Surrogate-model predictions

TiGa$_3$(001)/LiZn(100); ML-r²SCAN+rVV10; W$_{sep}$ 2 J/m2
Fm-3m ErSb(100) on Fm-3m CaTe(100); ML-r²SCAN+rVV10 (remark: this method failed a lab check: work of separation); W$_{sep}$ 1.04 J/m2
HfRu(110)/SnO$_2$(100); ML-r²SCAN+rVV10 (remark: this method failed a lab check: work of separation); W$_{sep}$ 4.54 J/m2
TiRu(110)/Mg$_3$NF$_3$(100); ML-r²SCAN+rVV10 (remark: this method failed a lab check: work of separation); W$_{sep}$ 1.74 J/m2
Sc(0001) on top of CrB-structured YSi(111); ML-r²SCAN+rVV10 (remark: this method has passed no lab check, and failed one on pairs that react); W$_{sep}$ 2.45 J/m2
V$_2$C(010)/YOF(0001); ML-r²SCAN+rVV10 (remark: this method failed a lab check: work of separation); W$_{sep}$ 1.24 J/m2
SrAgP(10$\bar{1}$4)/tetragonal GeO$_2$(100); ML-r²SCAN+rVV10; W$_{sep}$ 0.95 J/m2
ZrRh$_3$(110)/hexagonal YSi$_2$(10$\bar{1}$0); ML-r²SCAN+rVV10; W$_{sep}$ 4.56 J/m2
YAlO$_3$(110)/MgMoN$_2$(0001); ML-r²SCAN+rVV10; W$_{sep}$ 2.61 J/m2
I4/mcm Co2B(101) on Fm-3m Mg2Sn(111); ML-r²SCAN+rVV10 (remark: this method failed a lab check: work of separation); W$_{sep}$ 1.75 J/m2
Nb$_5$N$_6$(10$\bar{1}$0)/ThIr$_5$(10$\bar{1}$0); ML-r²SCAN+rVV10; W$_{sep}$ 3.63 J/m2
Ba$_2$Nb$_5$O$_9$(001)/TbMg(100); ML-r²SCAN+rVV10; W$_{sep}$ 2.49 J/m2
tetragonal BaTiO$_3$(100)/FeP$_2$(101); ML-r²SCAN+rVV10; W$_{sep}$ 1.91 J/m2
ZrS(001)/NiB(010); ML-r²SCAN+rVV10; W$_{sep}$ 1.45 J/m2
Cd(0001) on TiB(210) (FeB structure); ML-r²SCAN+rVV10 (remark: this method has passed no lab check, and failed one on pairs that react); W$_{sep}$ 2 J/m2
Fm-3m Ni(100) on Pnnm In4Se3(010); ML-r²SCAN+rVV10 (remark: this method failed a lab check: work of separation); W$_{sep}$ 1.79 J/m2
cubic GaN(100)/PrOCl(001); ML-r²SCAN+rVV10; W$_{sep}$ 0.94 J/m2
Ta$_3$AlC$_2$(0001)/YPt$_2$(110); ML-r²SCAN+rVV10; W$_{sep}$ 4.37 J/m2
Mo$_3$Si(100)/ferroelectric orthorhombic HfO$_2$(110); ML-r²SCAN+rVV10 (remark: this method failed a lab check: work of separation); W$_{sep}$ 2.48 J/m2
MoN(10$\bar{1}$0)/HoS(100); ML-r²SCAN+rVV10; W$_{sep}$ 2.5 J/m2
CuCrO$_2$(1$\bar{1}$02)/CsCuO(010); ML-r²SCAN+rVV10; W$_{sep}$ 0.63 J/m2
PtSb(10$\bar{1}$1)/LaAsTe(101); ML-r²SCAN+rVV10 (remark: this method failed a lab check: work of separation); W$_{sep}$ 1.38 J/m2
hexagonal GaN(10$\bar{1}$0)/Rb$_2$PtS$_2$(011); ML-r²SCAN+rVV10; W$_{sep}$ 0.53 J/m2
Au(110)/Na$_2$S(111); ML-r²SCAN+rVV10 (remark: this method failed a lab check: work of separation); W$_{sep}$ 0.88 J/m2
Ti$_5$Se$_4$(100)/Sr$_3$GeO(010); ML-r²SCAN+rVV10 (remark: this method failed a lab check: work of separation); W$_{sep}$ 1.02 J/m2
Pb(100)/HfGe$_2$(010); ML-r²SCAN+rVV10; W$_{sep}$ 1.33 J/m2
ThIr$_5$(11$\bar{2}$1)/Cr$_3$C(010); ML-r²SCAN+rVV10; W$_{sep}$ 6.04 J/m2
NaHoS$_2$(10$\bar{1}$4)/Li$_2$Te(111); ML-r²SCAN+rVV10; W$_{sep}$ 0.56 J/m2
LaRh$_2$(100)/Ta$_2$Ni(211); ML-r²SCAN+rVV10; W$_{sep}$ 4.27 J/m2
SrNb$_2$O$_6$(101)/UO$_2$F$_2$(0001); ML-r²SCAN+rVV10; W$_{sep}$ 0.43 J/m2
TmAu(100)/TiSi$_2$(021) (Cmcm); ML-r²SCAN+rVV10; W$_{sep}$ 3.09 J/m2
R-3 MgPSe3(0001) on Fd-3m Ge(111); ML-r²SCAN+rVV10; W$_{sep}$ 0.36 J/m2